These calculated values have been blurred a little, so none is exact.

Entry for W on Hf's site next to a vacancy of Hf in monoclinic HfO2 (P21/c) (remark: W_Hf–v_Hf(-4) may not be converged; W_Hf–v_Hf can rearrange into a lower defect; some electrons of W_Hf(-3) may be the host's own; v_Hf(-4) may not be converged): approximate HSE06 E$_{bind}$ (n-type limit, E$_{F}$ = E$_{c}$, energy released on pairing) = about -1.33 eV.
Within approximate r²SCAN, the migration barrier for 3D diffusion for migration of the Ca interstitial in rock-salt MgO (q = +2) (remark: r2SCAN's barrier changed by -0.37 eV from the smaller supercell to the larger, so it may not be converged in the cell's size; In r2SCAN a form with the displaced host atom further from the guest, or the host further rearranged, lies up to 0.2 eV below the lowest compact form) comes to 2.7 eV.
If approximate r²SCAN is used for the GaP/Si(001) interface containing Br interstitials (1.69·10¹⁴ at./cm²), the resulting energy of the interstitial configuration in the interior of the GaP layer, measured from the primary interface site is about 0.40 eV.
Property: segregation energy relative to bulk germanium; system: Te substituting for Ge or Si at the Ge/Si(110) heterointerface (1.59·10¹⁴ at./cm²); approximate r²SCAN value: about 0.08 eV.
Approximate HSE06 | a Si–Si defect pair (Si$_{\mathrm{Ga}}$–Si$_{\mathrm{Ga}}$) in wurtzite GaN | E$_{bind}$ (neutral defects, energy released on pairing) | -0.5 eV
The approximate HSE06 result for the (0/-) charge transition level above the VBM of an Al–Sr defect pair (Al$_{\mathrm{La}}$–Sr$_{\mathrm{La}}$) in A-type La$_{2}$O$_{3}$ is about 1.00 eV.
When a CdSe(110) (F-43m)/KPrTe$_{2}$(10-11) (R-3m) heterostructure (remark: 4f levels left out) is treated with approximate r2SCAN+rVV10 with HSE06 band edges, the CBM of the film relative to the substrate is about -1.01 eV.
We report the approximate r²SCAN (4+/2+) charge transition level above the VBM for a C–S defect pair (C$_{\mathrm{O}}$–S$_{\mathrm{O}}$) in monoclinic HfO$_{2}$ (No. 14) (remark: C_O–S_O(+4) may not be converged; a level of C_O–S_O may be missing) as about 1.6 eV.
If you need the E$_{bind}$ (p-type limit, E$_{F}$ = E$_{v}$, energy released on pairing) for Fe on Ga's site next to a vacancy of Ga in wurtzite GaN (P63mc), approximate HSE06 gives 0.1 eV.
For a C–F defect pair (C$_{\mathrm{O}}$–F$_{\mathrm{i}}$) in monoclinic HfO$_{2}$ (remark: the host may rearrange around C_O–F_i(-1); C_O–F_i can rearrange into a lower defect), the metastable (-/2-) charge transition level above the VBM at the approximate HSE06 level of theory is about 4.4 eV.
The approximate r2SCAN+rVV10 with HSE06 band edges value of the VBM of the bottom layer relative to the top layer for a vertical GaTe/MoSTe heterostructure of monolayers (remark: this method failed a lab check: barrier for holes) is 1.31 eV.
For reference, the approximate HSE06 E$_{bind}$ (neutral defects, energy released on pairing) for a C–P defect pair (C$_{\mathrm{Si}}$–P$_{\mathrm{Si}}$) in Si-I is 0.21 eV.
For a system consisting of an Al–Si defect pair (Al$_{\mathrm{Ga}}$–Si$_{\mathrm{Ga}}$) in monoclinic InGaZnO$_{4}$ (No. 10, atomically ordered alloy), the approximate HSE06 E$_{bind}$ (n-type limit, E$_{F}$ = E$_{c}$, energy released on pairing) is about -0.46 eV.
As for B for Si in plane 5 (site 1, with 1 Ge and 3 Si as neighbours) at a contact of amorphous Ti0.33(Si,Ge)0.67 on Si0.5Ge0.5, sample 4, the n-SBH change with approximate r2SCAN (VASP, relaxed) comes out at 0.82 eV.
Checked the approximate r2SCAN (Ansatz, unrelaxed) impurity segregation energy from the bulk for the Sb_Si defect coordinated to 3 Ge and 1 Si at site 1 in plane 1 of Si$_{0.5}$Ge$_{0.5}$/a-Ti$_{0.50}$(Si,Ge)0.50 junction sample 15 and got -1.19 eV.
Density functional theory with approximate r2SCAN+rVV10 with HSE06 band edges puts the Φ$_{Bn}$ for the Pd(110) (Fm-3m)/NdB$_{3}$O$_{6}$(10-1) (C2/c) interface (remark: this method failed a lab check: a barrier's change between two metals on one substrate; 4f levels left out) at about 3.96 eV.
Turning to migration of the S interstitial in bixbyite Sc$_{2}$O$_{3}$ (q = -2) (remark: In r2SCAN a form with the displaced host atom further from the guest, or the host further rearranged, lies up to 1.1 eV below the lowest compact form), the approximate HSE06 migration barrier for 3D diffusion amounts to about 2.0 eV.
In this work, the E$_{bind}$ (neutral defects, energy released on pairing) for an Al–As defect pair (Al$_{\mathrm{C}}$–As$_{\mathrm{C}}$) in diamond (C) at the approximate HSE06 level is 4.01 eV.
